Approximate values from a learned model for real and hypothetical materials (not simulated directly):

## NaK2BiAs2 (Ibam, No. 72), temperature: 300
ML-r2SCAN+rVV10 results
direction-averaged phonon thermal conductivity of the isotopically pure crystal at 300 K from the Boltzmann transport equation with r2SCAN: 0.92 W/m-K

## La7Sc8ThO24 (Pm, No. 6), neutral O monovacancy, O-rich
ML-r2SCAN results
E_f: 6.68 eV

## Pd4Zn3Al(103) (I4/mmm, No. 139)
ML-r2SCAN results
E_vac − E_F: 4.51 eV

## MnN4H8Cl2 (C2/m, No. 12)
ML-r2SCAN+rVV10 results
electron effective mass m*: 2.68 m_0

## KCa2TiAs4 (Pm), (001) surface
ML-PBEsol results
γ_surf: 0.35 J/m²

## In3VPd2 (P21/m)
ML-r2SCAN results
heat of formation: -0.35 eV per atom

## glassy Si0.59Al0.41O1.33N0.31
ML-r2SCAN with HSE06's shift results
remark: a learned potential made the glass; this method failed a lab check
predicted band gap energy by the Tauc method: 5.77 eV

## glassy HfO2-Y2O3-ZrO2 (molar ratio 45.2:19:35.7)
ML-r2SCAN results
remark: a learned potential made the glass
dielectric constant κ (static): 20.8

## Pt (001) in contact with SrMoO4 (001) (scheelite type)
ML-r2SCAN+rVV10 with HSE06 band edges results
Schottky barrier Φ_n: 1.60 eV

## glassy MgO-Ga2O3-TiO2 (molar ratio 75:19:6)
ML-r2SCAN results
remark: a learned potential made the glass
predicted band gap (tail states included): 3.28 eV

## glassy ZrO2-TiO2-La2O3 (molar ratio 55.6:37.4:7)
ML-r2SCAN+rVV10 results
remark: a learned potential made the glass
elastic modulus: 124 GPa

## CrNi2Sb9Te7 (P-42m, No. 111)
ML-HSE06 results
predicted band gap E_g: 0.00 eV

## Na2Li2WB4 (P-3m1, No. 164)
ML-r2SCAN+rVV10 results
bulk modulus K: 45.8 GPa

## Zn2AuAl3 (Pmm2, No. 25)
ML-r2SCAN+rVV10 results
bulk modulus K: 100 GPa

## CuBeO2 (P-4m2)
ML-HSE06 results
predicted band gap E_g: 2.85 eV

## AgAlOSe (I2_12_12_1, No. 24)
ML-HSE06 results
electronic dielectric constant: 5.07